Estimates for ideal, clean interfaces

compound & theory & remark & result \\
\hline
TaN (10-10) [P-62m] covered by NbGa3 (001) [I4/mmm] & estimated r2SCAN+rVV10 & - & work of separation (WoS) 3.2 J m-2 \\
P6/mmm HfB2(11-20) on Fdd2 PtF4(110) & estimated r2SCAN+rVV10 & this method failed a lab check: work of separation & work of separation (WoS) 3.9 J m-2 \\
ZnSnF6 (01-12) [R-3] covered by Zr3O (0001) [R-3c] & estimated r2SCAN+rVV10 & this method failed a lab check: work of separation & work of separation (WoS) 4 J m-2 \\
Pm-3m ScPt(110) on Im-3m W(110) & estimated r2SCAN+rVV10 & - & work of separation (WoS) 4.5 J m-2 \\
Mg(0001) on Al-ended Ti2AlN(0001) (211 MAX structure) & estimated r2SCAN+rVV10 & this method has passed no lab check, and failed one on pairs that react & interfacial cleavage energy 1.6 J m-2 \\
P63/mmc Hf(10-11) on Cmc21 BaZnF4(010) & estimated r2SCAN+rVV10 & this method failed a lab check: work of separation & work of separation (WoS) 1.2 J m-2 \\
Sr3P4 (110) [Fdd2] covered by Zr3O (10-11) [R-3c] & estimated r2SCAN+rVV10 & this method failed a lab check: work of separation & work of separation (WoS) 2.8 J m-2 \\
Y (0001)–PtSi (210) (MnP type) interface & estimated r2SCAN+rVV10 & this method has passed no lab check, and failed one on pairs that react & interfacial cleavage energy 3.4 J m-2 \\
BiPO4 (0001) [P3121] covered by LaH2 (111) [Fm-3m] & estimated r2SCAN+rVV10 & this method failed a lab check: work of separation & work of separation (WoS) 1.7 J m-2 \\
NaCl (110) [Fm-3m] covered by TiSi2 (021) [Cmcm] & estimated r2SCAN+rVV10 & this method failed a lab check: work of separation & work of separation (WoS) 0.3 J m-2 \\
Sr3As4 (110) [Fdd2] covered by Al (100) [Fm-3m] & estimated r2SCAN+rVV10 & this method failed a lab check: work of separation & work of separation (WoS) 1 J m-2 \\
Th2N2Te (101) [I4/mmm] covered by VNi3 (101) [I4/mmm] & estimated r2SCAN+rVV10 & this method failed a lab check: work of separation & work of separation (WoS) 2.4 J m-2 \\
Co (0001) [P63/mmc] covered by Ni3B (010) [Pnma] & estimated r2SCAN+rVV10 & - & work of separation (WoS) 4.8 J m-2 \\
AlGaN2 (010) [Pmc21] [wurtzite (10-10)] covered by HoTl (110) [Pm-3m] & estimated r2SCAN+rVV10 & this method failed a lab check: work of separation & work of separation (WoS) 2.4 J m-2 \\
P-62m Pt2Ge(10-10) on P63/mmc Mg(10-10) & estimated r2SCAN+rVV10 & - & work of separation (WoS) 2.9 J m-2 \\
SrNbO3 (010) [Pnma] covered by Fe3Al (100) [Fm-3m] & estimated r2SCAN+rVV10 & - & work of separation (WoS) 3.7 J m-2 \\
P63/mmc RhTe(10-10) on Pm-3m LaZn(100) & estimated r2SCAN+rVV10 & - & work of separation (WoS) 2.4 J m-2 \\
Nb3Au (110) [Pm-3n] covered by ZrGe (010) [Pnma] & estimated r2SCAN+rVV10 & - & work of separation (WoS) 4.2 J m-2 \\
V3Ge (100) [Pm-3n] covered by ThGe (100) [Fm-3m] & estimated r2SCAN+rVV10 & - & work of separation (WoS) 2.5 J m-2 \\
CuAl (001) [C2/m] covered by NiSb (10-11) [P63/mmc] & estimated r2SCAN+rVV10 & - & work of separation (WoS) 3.3 J m-2 \\
PaAs (100) [Fm-3m] covered by BaNb4O6 (001) [P4/mmm] & estimated r2SCAN+rVV10 & - & work of separation (WoS) 2.2 J m-2 \\
CuAlTe2 (110) [I-42d] covered by CdS (110) [F-43m] & estimated r2SCAN+rVV10 & - & work of separation (WoS) 1.1 J m-2 \\
Fm-3m Co(111) on P6/mmm TaB2(10-11) & estimated r2SCAN+rVV10 & - & work of separation (WoS) 4.3 J m-2 \\
Cu2HgSiTe4 (001) [I-42m] covered by AuI (001) [P42/ncm] & estimated r2SCAN+rVV10 & - & work of separation (WoS) 0.3 J m-2 \\